* SiZn(BO3)2 (R-3): ML-r2SCANh ε_inf 3.15
* orthorhombic LiZnPO4 (Pnma): ML-DFT-HSE06 ε_inf 2.80
* Ca3Ni4Sn2O9 (P2/c): ML-r2SCAN and r2SCAN+rVV10 ε_inf 5.75
* La4Ti3C3O18 (P-4): ML-DFT-r2SCAN ε_inf 4.07
* monoclinic Li4Ca3Si2N6 (C2/m): ML-DFT-HSE06 ε_inf 4.45
* monoclinic Cu(H2PO2)2 (P21/c): ML-DFT-HSE06 ε_inf 2.70
* rhombohedral KSrMg4Zn2F15 (R3): ML-DFT-r2SCAN ε_inf 2.07
* cubic Ca6In2Sn2TeI8 (I4132): ML-DFT-r2SCAN clamped-ion permittivity ε_∞ computed with the r2SCAN functional 6.19
* rhombohedral CaZr(SeO4)3 (R3c): ML-DFT-r2SCAN ε_inf 2.67
* hexagonal Zn3(Se2S6)S (P63): ML-DFT-r2SCAN clamped-ion permittivity ε_∞ computed with the r2SCAN functional 5.65
* monoclinic La23GdCu7MnO48 (Cm): ML-DFT-HSE06 ε_inf 4.69
* orthorhombic Zn2Ni11O13 (Immm): ML-DFT-HSE06 ε_inf 4.83